These calculated values have been blurred a little, so none is exact

approximate HSE06 gives P on Si's site next to Si on N's site in β-Si3N4 (remark: P_Si–Si_N(-1) can rearrange into a lower defect; P_Si–Si_N(-2) can rearrange into a lower defect; P_Si–Si_N can rearrange into a lower defect) a ε(-1/-2) measured down from the conduction band edge of 1 eV. approximate HSE06 gives substitutional Mg on the B site next to a vacant B site in h-BN (remark: Mg_B–v_B(-3) may not be converged; Mg_B–v_B(-4) may not be converged; Mg_B–v_B can rearrange into a lower defect) a -3/-4 level below the conduction band minimum of 0.34 eV. approximate HSE06 gives the first-neighbour pair formed by a vacant O site and the Sr monovacancy in antiferrodistortive SrTiO3 (remark: sensitive to the host's soft mode; the perfect host can distort, which the reference lacks; the host may rearrange around v_O–v_Sr(+2)) a transition level below conduction band (+2/0) of 2.65 eV.